These calculated values have been blurred a little, so none is exact.

The segregation energy from bulk AlN that approximate r²SCAN assigns to substitutional Cd on the Al or Ga site at the AlN/GaN(0001) heterointerface (2.85×10¹⁴ atoms/cm²) is about -0.1 eV.
Entry for beryllium occupying the germanium site at the interface of GaAs grown on (001)-oriented germanium (1.55×10¹⁴ atoms/cm²): approximate HSE06 interfacial segregation energy (Ge bulk reference) = about -0.7 eV.
The value we adopt for the approximate HSE06 segregation energy from bulk Si₀.₅Ge₀.₅ of substitutional Sn on Ge or Si sites at the Si₀.₅Ge₀.₅/Si(111) interface (1.95×10¹⁴ atoms/cm²) (remark: the alloy is an ordered stand-in) is about -0.1 eV.
Here the segregation energy from bulk In₀.₅Ga₀.₅As for substitutional Cd on the Al, Ga or In site at the In₀.₅Al₀.₅As/In₀.₅Ga₀.₅As(001) heterointerface (0.72×10¹⁴ atoms/cm²) is given by approximate r²SCAN as 0.08 eV.
For a system consisting of interfacial As-site S in the In₀.₂₅Ga₀.₇₅As/GaAs(001) heterostructure (1.56×10¹⁴ atoms/cm²), the approximate HSE06 segregation energy from bulk In₀.₂₅Ga₀.₇₅As is 0.02 eV.
The value we adopt for the approximate HSE06 segregation energy from bulk Si₀.₅Ge₀.₅ of substitutional Be on Ge or Si sites at the Si₀.₅Ge₀.₅/Si(111) interface (1.95×10¹⁴ atoms/cm²) (remark: the alloy is an ordered stand-in) is 0.0 eV.
Our approximate HSE06 estimate of the segregation energy from bulk Si₀.₂₅Ge₀.₇₅ for Ga_Ge or Ga_Si at the Ge/Si₀.₂₅Ge₀.₇₅(001) heterointerface (1.59×10¹⁴ atoms/cm²) (remark: the alloy is an ordered stand-in) is -0.13 eV.
